# Output of a DFT surrogate for possibly hypothetical materials (not calculations)

ML-DFT-r2SCAN run on Pt2Si on top of ZnSe (001) finished: interface energy = 1.21 J/m²
ML-DFT-r2SCAN run on YAu on Si(001) finished: interface energy = 0.24 J/m²